Learned estimates of DFT results for possibly hypothetical materials

BaPd2F11 (I4/mcm)
functional: ML-DFT (r2SCAN)
heat of formation: -1.92 eV atom⁻¹

SrAlSiC2 (P1)
functional: ML-DFT (r2SCAN)
high-frequency dielectric constant: 8.2

SrY4Si5O17 (P21/m), Al on Si's site, in the growth that favours it most
functional: ML-r²SCAN with HSE06 band edges
remark: further charges may be stable
midgap formation energy: 0.00 eV

La5Bi5O6 (C2/m), (31-2) surface
functional: ML-r²SCAN+rVV10
work function Φ: 3.35 eV

ZrGe2 on ZnO(10-10)
functional: ML-DFT (r2SCAN)
energy per unit interface area: -1.46 J/m²

Pt(001)–N-terminated Ta2N(11−21) (ε-Fe2N type) interface
functional: ML-r²SCAN+rVV10
remark: this method failed a lab check
work of separation: 3.49 J/m²

monolayer ZrSe3 on Pt(110)
functional: ML-r²SCAN+rVV10 with HSE06 band edges
remark: this method failed a lab check
n-type Schottky barrier height: 0.30 eV

F-terminated diamond(100)/Pb interface
functional: ML-DFT (r2SCAN)
energy per unit interface area: -3.47 J/m²

Sr3CaS4 (Cmmm)
functional: ML-hybrid DFT (HSE06)
predicted band gap E_g: 3.45 eV

Hf3Mo/HfSiO4 interface
functional: ML-DFT (r2SCAN)
remark: a learned potential made the glass; this method failed a lab check
effective work function: 3.92 eV

film of fcc Au(111) on hexagonal LaZn5(10-10)
functional: ML-r²SCAN+rVV10
remark: this method failed a lab check
work of separation: 2.79 J/m²

Na3Ca2Si2AgS8 (P1)
functional: ML-r²SCAN+rVV10, averaged at 300 K
direction-averaged hole mass: 2.05 m₀